Machine-learning estimates, not calculations

Formula, Space group, System, Functional, Remark, Result
4H-SiC, -, Mn interstitial with charge +2, surrogate r2SCAN, -, diffusion barrier 2.91 eV
"Hf0.5Zr0.5O2 in hafnia's polar orthorhombic form, with Hf and Zr in alternate (001) planes", -, Sr atom occupying a Hf site paired with an O atom at an interstitial site, ML-estimated HSE06, -, pair binding energy at total charge +2 1.31 eV
alpha-quartz SiO2, -, B on Si's site next to interstitial Cu, surrogate HSE06, shallow levels aren't counted, transition level below conduction band (0/-2) 0.92 eV
α-Al2O3, R-3c, La at a site normally held by Al immediately neighbouring one Ga atom in place of a host Al atom, ML-estimated HSE06, -, "binding energy, neutral complex from neutral partners 0.1 eV"